Estimates, from a fitted model

Columns: ML-estimated lattice constant c [Å]; ML-estimated thermal conductivity k [W/(m K)]; ML-estimated CTE [ppm/°C]
GaCuP (space group P6_3/mmc) = 9.7 5.6 13.0
Li2La2Ti3O10 (space group I4/mmm) = 18.9 2.11 12.4
HoAg2P2 (space group I4/mmm) = 8.9 14.8 13.8
Ba0.92Ca0.08Sm2ZnO5 (space group I4/mcm) = 10.8 1.85 13.1
CsLaO2 (space group P6_3/mmc) = 14.4 1.89 13.2
HfCuGaAs (space group P4/nmm) = 9.6 17.5 12.4
Zn0.28Ni2.72Si2S2 (space group R-3m) = 15.2 12.4 12.8
TbY2ClO4 (space group P4/mmm) = 10.2 3.56 9.9
Ni3Ta6O11 (space group P-3m1) = 8.7 3.84 7.8
CeGeI (space group P-3m1) = 10.9 6.5 20.1
Cd3Lu2O5H2 (space group I4/mmm) = 12.8 2.15 13.7
Ba3LiOsO6 (space group R-3c) = 12.6 1.44 13.5
TbSb2Os2 (space group I4/mmm) = 10.8 11.5 9.9
TmFO (space group R-3m) = 18.6 5.8 12.8
CeIN (space group P4/nmm) = 10.7 3.84 16.5
Tl2SnI6 (space group P-3m1) = 8.1 0.376 30.8
BaLi2Tb2Ge2 (space group R-3m) = 17.3 1.38 15.5
Er7CdBr12 (space group R-3) = 16.4 0.76 22.4
LaFe4Sn2 (space group I-4c2) = 6.4 4.77 14.1
Sr0.63Eu0.37ZrO3 (space group I4/mcm) = 10.7 2.46 7.7
Nb4Si3 (space group R-3m) = 7.5 18.7 8.2
C0.12Ti2.88N1.29 (space group R-3m) = 9.0 23.9 7.4
Sr3BAsO3 (space group P63/mmc) = 13.5 2.53 13.6
Rb3Ca2F7 (space group I4/mmm) = 15.1 2.08 23.2
InTi2I5 (space group I4/mcm) = 15.1 0.67 25.6
Si0.7Ga2.3Ni2 (space group P-3m1) = 6.2 43.5 13.6
Ba3InRu1.96Fe0.04O9 (space group P6_3/mmc) = 15.6 1.84 10.3
Te2In2AgAs (space group I-4m2) = 18.2 1.50 6.0
Li3WClO4 (space group P4/nmm) = 4.84 2.26 21.8
LuMg2 (space group P6_3/mmc) = 10.1 23.8 16.3
Ba3Sb6Ge4O26 (space group P-62m) = 7.5 4.10 6.6
LaMn2Si2C (space group P4/mmm) = 5.9 4.00 12.1